Machine-learning estimates, not calculations

| formula | functional | remark | result |
|---|---|---|---|
| film of Mg(0001) on BP(111)A | ML-predicted r²SCAN+rVV10 | this method failed a lab check: work of separation | separation work 1.9 J m-2 |
| film of Sr3Ti2O7(001) on Ga2AsP(100) [zincblende (110)] | ML-predicted r²SCAN+rVV10 | - | separation work 0.88 J m-2 |
| I-4 Ti3Ge(110) on Pm-3m HfRu(110) | ML-predicted r²SCAN+rVV10 | - | separation work 3.47 J m-2 |
| film of CdTe(111)B on cubic C(111) | ML-predicted r²SCAN+rVV10 | - | separation work 2.19 J m-2 |
| film of IrGe4(10-11) on Ta3B2(100) | ML-predicted r²SCAN+rVV10 | - | separation work 3.83 J m-2 |
| film of VNi3(112) on ZrPtGe(001) | ML-predicted r²SCAN+rVV10 | - | separation work 3.88 J m-2 |
| film of BaNbO3(100) on AgScO2(01-12) | ML-predicted r²SCAN+rVV10 | this method failed a lab check: work of separation | separation work 1.37 J m-2 |
| AlF3(11−20)–Sb(0001) interface | ML-predicted r²SCAN+rVV10 | this method failed a lab check: a work of adhesion's change between two substrates | ideal work of separation (W_sep) 0.23 J m-2 |
| film of Hf3AlN(021) on Na2HgO2(001) | ML-predicted r²SCAN+rVV10 | this method failed a lab check: work of separation | separation work 2.45 J m-2 |
| Fm-3m Al(110) on C2/c LuNbO4(22-1) | ML-predicted r²SCAN+rVV10 | this method failed a lab check: work of separation | separation work 1.01 J m-2 |
| film of Nb21S8(100) on PdSi(101) | ML-predicted r²SCAN+rVV10 | - | separation work 2.94 J m-2 |
| P-3m1 PtTe2(0001) on P4/nmm PbClF(001) | ML-predicted r²SCAN+rVV10 | this method failed a lab check: work of separation | separation work 0.23 J m-2 |